Estimates for ideal, clean interfaces

At the estimated r2SCAN+rVV10 level, CaCO3(10-11) on top of hexagonal GaN(11-20) shows a separation work of 0.95 J/m².

According to estimated r2SCAN+rVV10, SrTl(110) on top of PtIn2(111) has a separation work of 1.48 J/m².

According to estimated r2SCAN+rVV10, P-3m1 Ac2O3(0001) on Cmc21 Cs2Se3(110) has a separation work of 0.92 J/m².

According to estimated r2SCAN+rVV10, Nb2C(011) on top of Ti3SiC2(0001) has a separation work of 3.54 J/m².

At the estimated r2SCAN+rVV10 level, Immm V3B4(110) on P63/mmc Ru(10-10) shows a separation work of 5.24 J/m².

At the estimated r2SCAN+rVV10 level, Pm-3m Ni3Si(100) on I4/mmm Ba2PbO4(001) (remark: this method failed a lab check: work of separation) shows a separation work of 1.88 J/m².

At the estimated r2SCAN+rVV10 level, Ti2GaC(0001) on top of WO3(001) (remark: this method failed a lab check: work of separation) shows a separation work of 3.3 J/m².

According to estimated r2SCAN+rVV10, Pm-3m TbHg(110) on P-4m2 Si3Ge(110) [diamond structure (100)] (remark: this method failed a lab check: work of separation) has a separation work of 2.31 J/m².

According to estimated r2SCAN+rVV10, CaGeN2(110) on top of MgTe(10-10) has a separation work of 0.68 J/m².

According to estimated r2SCAN+rVV10, HfN(100) on top of Ra(110) has a separation work of 0.68 J/m².

According to estimated r2SCAN+rVV10, V(110) on top of SrZrN2(10-14) (remark: this method failed a lab check: work of separation) has a separation work of 2.2 J/m².

According to estimated r2SCAN+rVV10, MgAg(100) on top of TiO2(100) [P42/mnm] (remark: this method failed a lab check: work of separation) has a separation work of 1.64 J/m².

According to estimated r2SCAN+rVV10, Co2AlSi2(0001) on top of HfSe3(10-1) (remark: this method failed a lab check: work of separation) has a separation work of 1.02 J/m².

According to estimated r2SCAN+rVV10, Ni3P(101) on top of LaCd(110) has a separation work of 3.02 J/m².

At the estimated r2SCAN+rVV10 level, P-421m BaSe3(100) on Fm-3m Cs2ZrCl6(110) shows a separation work of 0.2 J/m².

At the estimated r2SCAN+rVV10 level, Hf(10-10) on top of CuTe(001) shows a separation work of 1.92 J/m².

According to estimated r2SCAN+rVV10, YIr2(100) on top of Zr3Si(110) has a separation work of 4.23 J/m².

According to estimated r2SCAN+rVV10, Ge(111) on top of Mg3Sb2(01-11) has a separation work of 1.16 J/m².

At the estimated r2SCAN+rVV10 level, Ca2SiO4(010) on top of Fe2O3(01-12) shows a separation work of 1.38 J/m².

At the estimated r2SCAN+rVV10 level, YPd3(111) on top of CuS(0001) shows a separation work of 2.13 J/m².

At the estimated r2SCAN+rVV10 level, CaGeN2(001) on top of La2Sn2O7(100) shows a separation work of 2.45 J/m².

According to estimated r2SCAN+rVV10, Pm-3m YAg(111) on F-43m GaN(110) (remark: this method failed a lab check: work of separation) has a separation work of 2.74 J/m².

According to estimated r2SCAN+rVV10, V(110) on top of Ir(111) has a separation work of 6.65 J/m².

At the estimated r2SCAN+rVV10 level, the Al(111)–litharge-type SnO(001) interface (remark: this method failed a lab check: a work of adhesion's change between two substrates) shows an ideal work of separation (W_sep) of 0.54 J/m².

According to estimated r2SCAN+rVV10, Fd-3m LaNi2(111) on I4/mmm Cs2HgO2(001) (remark: this method failed a lab check: work of separation) has a separation work of 0.79 J/m².

According to estimated r2SCAN+rVV10, Fm-3m Al(100) on Im-3m V(110) has a separation work of 3.98 J/m².

At the estimated r2SCAN+rVV10 level, LaNi2(100) on top of B6O(01-12) (remark: this method failed a lab check: work of separation) shows a separation work of 3.84 J/m².

At the estimated r2SCAN+rVV10 level, Ti(10-11) on top of NbGa3(112) shows a separation work of 3.74 J/m².

According to estimated r2SCAN+rVV10, Ag(111) on N-ended Ta2N(0001) (ε-Fe2N structure) (remark: this method has passed no lab check, and failed one on pairs that react) has an ideal work of separation (W_sep) of 1.34 J/m².

At the estimated r2SCAN+rVV10 level, SnSe2(0001) on top of cubic ZnS(111)B shows a separation work of 0.33 J/m².

According to estimated r2SCAN+rVV10, LaInO3(100) on top of CoAl2O4(110) has a separation work of 3.02 J/m².

According to estimated r2SCAN+rVV10, Cmcm NbB(111) on P-3m1 BaMg2Bi2(10-11) (remark: this method failed a lab check: work of separation) has a separation work of 1.63 J/m².